Estimates for ideal, clean interfaces

Formula; Functional; Remark; Work of separation W_sep [J/m^2]
PtSi(101)/MgF2(110) stack; surrogate r2SCAN+rVV10; this method failed a lab check: work of separation; 0.57
Mg(10-11)/W2C(010) stack; surrogate r2SCAN+rVV10; -; 3.2
Pm-3m YPd3(100) on I41/amd ZrSiO4(110); surrogate r2SCAN+rVV10; this method failed a lab check: work of separation; 1.35
Pn-3m SiC2N4(100) on Pnma Ca2Si(100); surrogate r2SCAN+rVV10; -; 1.53
P6/mmm ThIr5(0001) on Fm-3m Au(100); surrogate r2SCAN+rVV10; -; 3.43
Sb2S3(100)/WO3(001) stack; surrogate r2SCAN+rVV10; -; 0.21
Zr2Se(010)/V(110) stack; surrogate r2SCAN+rVV10; -; 3.48
YAg(100)/HoTl(100) stack; surrogate r2SCAN+rVV10; -; 2.8